# Values estimated by a neural network for real and hypothetical materials

Calculations on Tl2Pb2Te3 (C2/m) with ML-r2SCAN+rVV10 yield an energy offset between the first and second valence bands of 0.449 eV.

With ML-r2SCAN+rVV10, we obtain for InGaAl2F8 (R-3) an energy offset between the first and second valence bands of 1.965 eV.

With ML-DFT-r2SCAN, we obtain for CsThO4 (P21/c) an energy offset between the first and second valence bands of 0.037 eV.

With ML-r2SCAN+rVV10, we obtain for Tl2BaSnS4 (I-42m) an energy offset between the first and second valence bands of 0.988 eV.

With ML-DFT-r2SCAN, we obtain for Cs6Ge2S7 (C2/c) an energy offset between the first and second valence bands of 0.002 eV.

With ML-DFT-r2SCAN, we obtain for SrLa2H8 (Immm) an energy offset between the first and second valence bands of 0.986 eV.

With ML-DFT-r2SCAN, we obtain for Zr5O4N4 (P3221) an energy offset between the first and second valence bands of 0.031 eV.

With ML-r2SCAN+rVV10, we obtain for Be4HN5 (P21/c) an energy offset between the first and second valence bands of 0.002 eV.

Calculations on Sr3BiI3 (Pm-3m) with ML-r2SCAN+rVV10 yield an energy offset between the first and second valence bands of 0.006 eV.

With ML-DFT-r2SCAN, we obtain for Rb3Cd2AsO6 (C2/m) an energy offset between the first and second valence bands of 0.017 eV.

Calculations on Ba5OSe4 (I4) with ML-r2SCAN+rVV10 yield an energy offset between the first and second valence bands of 0.002 eV.

Calculations on Cd3BeTe4 (P4132) with ML-DFT-r2SCAN yield an energy offset between the first and second valence bands of 0.000 eV.

Calculations on LiNH2SO3 (Pca21) with ML-DFT-r2SCAN yield an energy offset between the first and second valence bands of 0.000 eV.

Calculations on Ag6CdBr2Cl6 (Fm-3m) with ML-r2SCAN+rVV10 yield an energy offset between the first and second valence bands of 0.002 eV.

Calculations on Ba4CaTe5 (R-3m) with ML-r2SCAN+rVV10 yield an energy offset between the first and second valence bands of 0.001 eV.

With ML-r2SCAN+rVV10, we obtain for PF3 (Pna21) an energy offset between the first and second valence bands of 0.053 eV.